# Predictions of a model fitted to DFT for possibly hypothetical materials

* Y6Pb8OF32 in R-3: ML-r²SCAN+SOC valence-band spin-splitting coefficient α 0.0000 eV Å
* Rb2ZrAs2O8 in P-3: ML-r²SCAN+SOC valence-band spin-splitting coefficient α 0.0000 eV Å
* C12H18Mg2Zn in P-1: ML-r²SCAN+SOC valence-band spin-splitting coefficient α 0.0000 eV Å
* SnMgSr2Se4 in P2/m: ML-r²SCAN+SOC valence-band spin-splitting coefficient α 0.0000 eV Å
* Ba2LaGaO5 in Imma: ML-r²SCAN+SOC valence-band spin-splitting coefficient α 0.0000 eV Å
* Sr4TeSe2S in Imma: ML-r²SCAN+SOC valence-band spin-splitting coefficient α 0.0000 eV Å
* MoPb3O6 in C2/c: ML-r²SCAN+SOC valence-band spin-splitting coefficient α 0.0000 eV Å
* V2Ca3O8 in P6_3: ML-r²SCAN+SOC valence-band spin-splitting coefficient α 0.0473 eV Å
* AlCuGe2S6 in I-4c2: ML-r²SCAN+SOC valence-band spin-splitting coefficient α 0.0686 eV Å
* MnFr2H5 in I4mm: ML-r²SCAN+SOC valence-band spin-splitting coefficient α 0.0962 eV Å
* TiCr2O8 in P31m: ML-r²SCAN+SOC valence-band spin-splitting coefficient α 0.0410 eV Å
* SnCaBa2S4 in Pca2_1: ML-r²SCAN+SOC valence-band spin-splitting coefficient α 0.1334 eV Å
* C11H8Cl2N2OZn in C2/c: ML-r²SCAN+SOC valence-band spin-splitting coefficient α 0.0000 eV Å
* Ag8SCl6 in I4: ML-r²SCAN+SOC valence-band spin-splitting coefficient α 0.1182 eV Å
* C10H13Cl3N4Ni in Cc: ML-r²SCAN+SOC valence-band spin-splitting coefficient α 0.0747 eV Å
* K2Be5Sb2Te5S4 in C2221: ML-r²SCAN+SOC valence-band spin-splitting coefficient α 0.2628 eV Å